Output of a DFT surrogate for possibly hypothetical materials (not calculations):

ML-r2SCAN run on Ba₂SiGe₂ (space group Cmmm) finished: shear modulus of elasticity = 24 GPa
ML-r2SCAN+rVV10 run on V₂AlC(0001) [P6₃/mmc]/TiC(100) [Fm3̄m] junction, lattice match 2 (remark: this method failed a lab check) finished: W_sep = 4.4 J m⁻²
ML-r2SCAN+rVV10 run on Bi₂Ir₂O₇(110) [Fd3̄m]/SnSe(010) [Cmcm] junction (remark: this method failed a lab check) finished: W_sep = 1.2 J m⁻²
an ML model of the study of a defect (r2SCAN, against HSE06's band edges) run on Zn₆Ga₁₁Al₃Ge₆N₂₆ (space group P3), substitutional C on the N site (CN) (remark: further charges may be stable) finished: defect formation energy for a midgap Fermi level, minimized over the allowed atomic chemical potentials = 2.1 eV